formula & symmetry & theory & static permittivity \\
\hline
tetragonal Sr$_{2}$MnMoO$_{6}$ & I4/m & ML-r2SCAN+U and HSE06 & 35.3 \\
monoclinic Sr$_{3}$Bi$_{2}$TiO$_{9}$ & P2$_{1}$/m & ML-r2SCAN+U and HSE06 & 37.9 \\
trigonal MnFe$_{2}$Sb$_{4}$O$_{13}$ & P3m1 & ML-r2SCAN+U and HSE06 & 14.3 \\
monoclinic SrCoPaO$_{5}$ & C2/c & ML-r2SCAN+U and HSE06 & 19.8 \\
monoclinic ZnMgGa$_{4}$S$_{8}$ & C2 & ML-r2SCAN and HSE06 & 8.2 \\
trigonal LaScTeO$_{6}$ & P312 & ML-r2SCAN meta-GGA & 15.2 \\
hexagonal Ra$_{3}$ZnSb$_{2}$O$_{9}$ & P6$_{3}$/mmc & ML-r2SCAN meta-GGA & 18.6 \\
monoclinic RuTaO$_{5}$ & P2$_{1}$/c & ML-r2SCAN meta-GGA & 69 \\
trigonal K$_{2}$Pt(OH)$_{6}$ & P-3 & ML-r2SCAN and r2SCAN+rVV10 & 5.95 \\
tetragonal Li$_{2}$S (lithium sulfide) & I4$_{1}$/amd & ML-r2SCAN meta-GGA & 7.6 \\
monoclinic SrCa$_{2}$MoS$_{3}$O$_{3}$ & P2$_{1}$/c & ML-r2SCAN meta-GGA & 13.2 \\
trigonal Mg$_{2}$SrS$_{3}$ & P-3m1 & ML-r2SCAN and r2SCAN+rVV10 & 14.8 \\
monoclinic Li$_{2}$CO$_{3}$ (lithium carbonate) & C2/c & ML-r2SCAN+rVV10 & 5.04 \\
monoclinic Zn$_{16}$TeSe$_{3}$S$_{12}$ & P2$_{1}$ & ML-HSE06+D3 & 8.5 \\
Bi1 Fe2 Nd1 O6 & R3, no. 146 & ML-r2SCAN+U, with HSE06's ε∞ & 43.8 \\
monoclinic ZnMnTiP$_{3}$O$_{12}$ & Cc & ML-PBEsol+U & 12.1 \\